Calculated results with some random noise added

4H-SiC (space group P63mc), C on Si's site next to O on C's site / approximate HSE06 / binding energy (attraction positive) for C_Si(0) + O_C(+1) → C_Si–O_C(+1) 2.71 eV